Estimates for ideal, clean interfaces

At the ML-estimated r²SCAN+rVV10 level, a LiZn(100)/Au(111) junction shows an ideal work of separation (W_sep) of 2.36 J/m^2. At the ML-estimated r²SCAN+rVV10 level, a CuGaS2(110)/KCl(100) junction shows an ideal work of separation (W_sep) of 0.28 J/m^2. According to ML-estimated r²SCAN+rVV10, a MoSi2(001)/WN(10-10) junction has an ideal work of separation (W_sep) of 1.87 J/m^2. At the ML-estimated r²SCAN+rVV10 level, a ZrSiS(001)/hexagonal CdS(11-20) junction (remark: this method failed a lab check: work of separation) shows an ideal work of separation (W_sep) of 0.36 J/m^2. At the ML-estimated r²SCAN+rVV10 level, a NdS(100)/NbSe2(0001) junction shows an ideal work of separation (W_sep) of 1.27 J/m^2. At the ML-estimated r²SCAN+rVV10 level, P4/mmm MnPd(110) on Fm-3m CaTe(100) (remark: this method failed a lab check: work of separation) shows an ideal work of separation (W_sep) of 1.09 J/m^2. At the ML-estimated r²SCAN+rVV10 level, a NdZn(100)/GeAsSe(001) junction (remark: this method failed a lab check: work of separation) shows an ideal work of separation (W_sep) of 1.91 J/m^2. At the ML-estimated r²SCAN+rVV10 level, a Ni3Se2(01-12)/InAs(100) junction (remark: this method failed a lab check: work of separation) shows an ideal work of separation (W_sep) of 1.61 J/m^2. At the ML-estimated r²SCAN+rVV10 level, an InP(110)/Ba2In2O5(100) junction shows an ideal work of separation (W_sep) of 1.82 J/m^2. At the ML-estimated r²SCAN+rVV10 level, a Be(0001)/CrB-structured TaB(111) stack (remark: this method has passed no lab check, and failed one on pairs that react) shows a separation work of 3.66 J/m^2. At the ML-estimated r²SCAN+rVV10 level, a SnO(001)/Ca2PI(10-14) junction shows an ideal work of separation (W_sep) of 0.31 J/m^2. According to ML-estimated r²SCAN+rVV10, an InSe(0001) [P63/mmc]/Rb2HgO2(001) junction has an ideal work of separation (W_sep) of 0.18 J/m^2.